As for Na4PbI6, its ML-estimated band-gap energy is 2.80 electronvolts.

In contrast, Ho1.92Yb0.08O6S has an ML-estimated E_g of 6.90 eV.

Inset: Mo0.03W0.97S2; ML-estimated band gap = 2.08 eV.

Worth remembering: Cs0.9GeI3K0.1 has an ML-estimated band gap of 1.24 eV.

Ca0.95Zn0.05O is characterized by a room-temperature ML-estimated bandgap of 6.62 electron volts.

P3HO8 (room temperature) — ML-estimated bandgap: 7.90 electron volts

Quick answer: P0.8Ga0.2 has a room-temperature ML-estimated band gap of 1.3 electronvolts.

Quick answer: RbZn2B0.96Nb0.04Br2O3 has a room-temperature ML-estimated band gap of 5.94 eV.

# ML-estimated band gap of Al0.01Sn0.99B2: 0.83 eV

Students should remember that NbBr0.85Cl0.15O0.89 has an ML-estimated fundamental band gap of 1.4 eV.

Parameter used for C2/m Co3PtO2(BO3)2 — ML-estimated band gap: 2.5 eV

Near room temperature, the ML-estimated band gap of Nd4Te3Br4 [Amm2] is 0.69 eV.

At 300 K, KTmGeO4 has an ML-estimated band gap of 5.36 eV.

Recall: the ML-estimated fundamental gap of BeCu2P2 is 1.9 eV.

The room-temperature ML-estimated forbidden gap for LiC2N3 is approximately 5.3 electron volts.

- Lu2N3: ML-estimated band gap ~ 0.90 eV